Surrogate-model predictions

monoclinic hafnium(IV) oxide, hydrogen-titanium pair (H_i–Ti_Hf) / estimated hybrid DFT (HSE06) (remark: shallow levels aren't counted) / (0/-2) transition level above the valence band: 4.39 eV